Formula	Space group	Theory	Result
tetragonal HgRb2Se4Si(102) surface	I-42m, #121	ML-RPBE	OH adsorption energy (RPBE) 0.62 eV
hexagonal GaP2Ti6(11-21) surface	P-62m, #189	ML-RPBE	Ead of N using RPBE -2.88 eV